Calculated results with some random noise added

| formula | space group | system | method | remark | result |
|---|---|---|---|---|---|
| hcp Co | - | Re on Co moving with a neighbouring V_Co | approximate r2SCAN | - | activation energy for migration (in all three dimensions) 0.75 eV |
| HfZrO4 | - | diffusing Ag interstitials carrying total charge +1, ordered ferroelectric | approximate r2SCAN | - | migration barrier (along [1 0 0]) 1.34 eV |
| SnO | P4/nmm | +1 state of mobile interstitial H, tetragonal | approximate HSE06 | - | diffusion barrier (within the (0 0 1) plane) 0.48 eV |
| YF3 | - | +3 state of diffusing La interstitials, orthorhombic | approximate r2SCAN | In r2SCAN a form with the displaced host atom further from the guest, or the host further rearranged, lies up to 0.4 eV below the lowest compact form | kinetic barrier to long-range diffusion (within the (1 0 0) plane) 2.22 eV |
| SiC | P63mc | Cl in interstitial configuration in the -1 charge state, 4H | approximate HSE06 | - | migration barrier (within the (0 0 1) plane) 1.12 eV |
| GeO2 | P42/mnm | interstitial Cu atom, q = +2, rutile, unpaired electrons: 1 | approximate HSE06 | - | migration energy (along [0 0 1]) 0.26 eV |
| zinc-blende InP | - | Ti in interstitial configuration, q = +2, unpaired electrons: 2 | approximate r2SCAN | - | energy barrier for diffusion (excluding formation) (in all three dimensions) 1.03 eV |
| BN | F-43m | Sb migration by the interstitial mechanism, zinc-blende, charge -1 | approximate HSE06 | - | rate-limiting migration barrier (in all three dimensions) 6.18 eV |
| silicon | - | interstitially diffusing F carrying total charge -1 | approximate r2SCAN | - | migration energy (in all three dimensions) 1.02 eV |
| monoclinic HfO2 | - | N_O-V_O pair, q = -1 | approximate HSE06 | - | long-range migration barrier (along [0 1 0]) 4.09 eV |
| CaF2 | - | diffusing Sb interstitials in the +3 charge state, fluorite-type | approximate r2SCAN | 4 of the search's elastic bands or relaxations gave no result, which could hide a lower path; r2SCAN's barrier changed by -0.60 eV from the smaller supercell to the larger, so it may not be converged in the cell's size | long-range migration barrier (in all three dimensions) 2.51 eV |
| MoS2 | P63/mmc | +1 state of Cr atom at an interstitial site, bulk 2H, unpaired electrons: 5 | approximate r2SCAN | - | rate-limiting migration barrier (within the (0 0 1) plane) 0.57 eV |
| LiTaO3 | R3c | F migration by the interstitial mechanism, rhombohedral, charge +1 | approximate HSE06 | The r2SCAN search in 80 sites also met a path whose top is at only about 2.2 eV; At the highest saddle the closed shell isn't the lowest electronic state | migration energy (in all three dimensions) 2.98 eV |
| zinc-blende GaP | - | interstitial Cu [+1] | approximate HSE06 | - | activation energy for migration (in all three dimensions) 0.52 eV |
| Y3Al5O12 | - | Ru_int(+4), garnet, unpaired electrons: 2 | approximate HSE06 | In r2SCAN a form with the displaced host atom further from the guest, or the host further rearranged, lies up to 0.2 eV below the lowest compact form | activation energy for migration (in all three dimensions) 1.66 eV |
| Ge | Fd-3m | vacancy-mediated Se diffusion, diamond-cubic, on Ge's site, paired with a vacancy of Ge, charge -2 | approximate HSE06 | - | activation energy for migration (in all three dimensions) 0.92 eV |